* Sr2MnZrS5 in Cmc21: ML-DFT (r2SCAN) conduction-band effective mass 0.64 m0
* non-crystalline TiO₂-SiO₂-ZnO (14 mol% SiO₂ and 11 mol% ZnO, balance TiO₂): ML-r2SCAN+rVV10 (remark: a learned potential made the glass) Young modulus 110 GPa
* tetragonal Cs₂TaVN₄ (120) surface in #82: ML-r2SCAN+rVV10 specific surface energy 1.40 J/m²
* HgₓCd₁₋ₓS (x = 0.1875)/Ge heterojunction on InP(001): ML-HSE06 + SOC (remark: this method failed a lab check) CBM of Ge relative to Hg₀.₁₈₇₅Cd₀.₈₁₂₅S 0.24 eV